{"compound": "junction between BaSnO₃ and Ba₀.₅Pb₀.₅HfO₃, pseudomorphic on KTa₀.₅Sb₀.₅O₃(001)", "method": "an ML model of a dielectric-dependent hybrid+SOC", "remark": "this method failed a lab check", "electron barrier from the first layer into the second [eV]": 1.50}
{"compound": "junction between CaSnO₃ and SrHf₀.₂₅Ge₀.₇₅O₃, pseudomorphic on GdLaO₃(001)", "method": "an ML model of a dielectric-dependent hybrid+SOC", "remark": "this method failed a lab check", "electron barrier from the first layer into the second [eV]": 0.29}
{"compound": "junction between SrTiO₃ and YGaO₃, pseudomorphic on Ca₀.₅Pb₀.₅Zr₀.₅Ge₀.₅O₃(001)", "method": "an ML model of a dielectric-dependent hybrid+SOC", "remark": "this method failed a lab check", "electron barrier from the first layer into the second [eV]": 1.99}
{"compound": "junction between β-Ga₂O₃ and β-Al₀.₂₅Ga₁.₇₅O₃, pseudomorphic on β-Al₀.₇₅In₀.₂₅GaO₃(001)", "method": "an ML model of a dielectric-dependent hybrid+SOC", "remark": "this method failed a lab check", "electron barrier from the first layer into the second [eV]": 0.19}